{"formula": "Sc2Fe3Ge", "sg": "P63/mmc", "xc": "ML-r²SCAN", "unscreened plasma frequency [eV]": 1.5}
{"formula": "Li₃Al₅H₅Au₂O₅", "sg": "No. 143", "xc": "ML-r2SCAN+rVV10", "unscreened plasma frequency [eV]": 2.9}
{"formula": "Ba₃GaPtGe₂", "sg": "No. 44", "xc": "ML-r²SCAN", "unscreened plasma frequency [eV]": 2.2}
{"formula": "Ba₄Te₇As₄Pd₁₁", "sg": "No. 25", "xc": "ML-r²SCAN", "intraband plasma energy at the r2SCAN level [eV]": 2.9}